# Predictions of a model fitted to DFT

Al5 Ba5 Sb1 in P-6m2, No. 187
functional: ML-r²SCAN
ε2^inter(1.25 eV): 27.2